Estimated by a model fitted to DFT

| compound | theory | work of interfacial separation [J/m²] |
|---|---|---|
| film of Pm-3m Mg₃NF₃ (100) on Pm-3m UO₃ (100) | surrogate r²SCAN+rVV10 | 0.74 |